an ML model of a dielectric-dependent hybrid with spin–orbit coupling predicts that the β-Al0.75Ga1.25O3/β-AlGaO3 interface (substrate: β-Ga2O3(010)) (remark: this method failed a lab check) has a hole barrier from the first layer into the second of 0.03 eV. an ML model of a dielectric-dependent hybrid with spin–orbit coupling predicts that the PbTiO3/Sr0.5Pb0.5Sn0.75Ge0.25O3 interface (substrate: BaHf0.75Ti0.25O3(001)) (remark: this method failed a lab check) has a hole barrier from the first layer into the second of 0.65 eV. an ML model of a dielectric-dependent hybrid with spin–orbit coupling predicts that the β-Al1.25In0.5Ga0.25O3/β-Ga2O3 interface (substrate: β-Al0.75Ga1.25O3(−201)) (remark: this method failed a lab check) has a hole barrier from the first layer into the second of 0.16 eV. an ML model of a dielectric-dependent hybrid with spin–orbit coupling gives the β-Al0.5In0.25Ga1.25O3/β-Al1.25In0.25Ga0.5O3 interface (substrate: β-Al0.5Ga1.5O3(−201)) (remark: this method failed a lab check) a hole barrier from the first layer into the second of 0.29 eV. an ML model of a dielectric-dependent hybrid with spin–orbit coupling predicts that the β-Al1.25Ga0.75O3/β-Al0.5In0.5GaO3 interface (substrate: β-In0.25Ga1.75O3(−201)) (remark: this method failed a lab check) has a hole barrier from the first layer into the second of -0.54 eV. an ML model of a dielectric-dependent hybrid with spin–orbit coupling gives La0.5Y0.5InO3/PbZrO3 on Sr0.5Pb0.5Hf0.75Ge0.25O3(001) (remark: this method failed a lab check) a hole barrier from the first layer into the second of -0.69 eV. an ML model of a dielectric-dependent hybrid with spin–orbit coupling predicts that the Ba0.5Sr0.5TiO3/PbTiO3 interface (substrate: SrSn0.75Ti0.25O3(001)) (remark: this method failed a lab check) has a hole barrier from the first layer into the second of -0.82 eV. an ML model of a dielectric-dependent hybrid with spin–orbit coupling gives the SrZrO3/La0.5Bi0.5ScO3 interface (substrate: LaInO3(001)) (remark: this method failed a lab check) a hole barrier from the first layer into the second of -1.12 eV. an ML model of a dielectric-dependent hybrid with spin–orbit coupling predicts that BiLuO3/La0.5Bi0.5In0.5Y0.5O3 on LaSc0.5In0.5O3(001) (remark: this method failed a lab check) has a hole barrier from the first layer into the second of 0.26 eV. an ML model of a dielectric-dependent hybrid with spin–orbit coupling predicts that β-AlIn0.25Ga0.75O3/β-Al0.25In0.25Ga1.5O3 on β-AlGaO3(001) (remark: this method failed a lab check) has a hole barrier from the first layer into the second of -0.15 eV. an ML model of a dielectric-dependent hybrid with spin–orbit coupling predicts that the Sr0.5Ca0.5SnO3/BaTiO3 interface (substrate: CaHfO3(001)) (remark: this method failed a lab check) has a hole barrier from the first layer into the second of -1.08 eV. an ML model of a dielectric-dependent hybrid with spin–orbit coupling predicts that the β-Al1.5Ga0.5O3/β-Ga2O3 interface (substrate: β-Al1.5In0.5O3(001)) (remark: this method failed a lab check) has a hole barrier from the first layer into the second of -0.27 eV. an ML model of a dielectric-dependent hybrid with spin–orbit coupling predicts that β-Al1.25In0.25Ga0.5O3/β-AlIn0.5Ga0.5O3 on β-Ga2O3(010) (remark: this method failed a lab check) has a hole barrier from the first layer into the second of -0.09 eV. an ML model of a dielectric-dependent hybrid with spin–orbit coupling predicts that the Sr0.5Pb0.5Zr0.25Sn0.75O3/BiInO3 interface (substrate: Ca0.5Pb0.5Zr0.75Ti0.25O3(001)) (remark: this method failed a lab check) has a hole barrier from the first layer into the second of -0.29 eV. an ML model of a dielectric-dependent hybrid with spin–orbit coupling gives the LaAl0.5In0.5O3/BaHf0.75Sn0.25O3 interface (substrate: PbTiO3(001)) (remark: this method failed a lab check) a hole barrier from the first layer into the second of 0.39 eV. an ML model of a dielectric-dependent hybrid with spin–orbit coupling gives the PbSnO3/Sr0.5Ca0.5Zr0.25Sn0.75O3 interface (substrate: CaHfO3(001)) (remark: this method failed a lab check) a hole barrier from the first layer into the second of 1.24 eV. an ML model of a dielectric-dependent hybrid with spin–orbit coupling predicts that the β-Al1.25In0.25Ga0.5O3/β-AlIn0.25Ga0.75O3 interface (substrate: β-Al0.75In0.5Ga0.75O3(−201)) (remark: this method failed a lab check) has a hole barrier from the first layer into the second of -0.06 eV. an ML model of a dielectric-dependent hybrid with spin–orbit coupling gives β-Al0.75Ga1.25O3/β-AlIn0.5Ga0.5O3 on β-AlIn0.5Ga0.5O3(010) (remark: this method failed a lab check) a hole barrier from the first layer into the second of 0.11 eV. an ML model of a dielectric-dependent hybrid with spin–orbit coupling predicts that the SrZrO3/KTaO3 interface (substrate: BaSnO3(001)) (remark: this method failed a lab check) has a hole barrier from the first layer into the second of -0.52 eV. an ML model of a dielectric-dependent hybrid with spin–orbit coupling gives BaSnO3/SrTiO3 on KNbO3(001) (remark: this method failed a lab check) a hole barrier from the first layer into the second of -0.88 eV. an ML model of a dielectric-dependent hybrid with spin–orbit coupling gives the β-In0.25Ga1.75O3/β-Al0.25In0.5Ga1.25O3 interface (substrate: β-AlIn0.25Ga0.75O3(001)) (remark: this method failed a lab check) a hole barrier from the first layer into the second of -0.20 eV. an ML model of a dielectric-dependent hybrid with spin–orbit coupling gives LaIn0.5Y0.5O3/KSbO3 on LaScO3(001) (remark: this method failed a lab check) a hole barrier from the first layer into the second of 0.17 eV. an ML model of a dielectric-dependent hybrid with spin–orbit coupling gives the KTa0.5Nb0.5O3/Ba0.5Sr0.5Hf0.25Ti0.75O3 interface (substrate: SrTiO3(001)) (remark: this method failed a lab check) a hole barrier from the first layer into the second of -0.22 eV. an ML model of a dielectric-dependent hybrid with spin–orbit coupling gives the La0.5Bi0.5InO3/KNbO3 interface (substrate: NdGaO3(001)) (remark: this method failed a lab check) a hole barrier from the first layer into the second of 0.93 eV.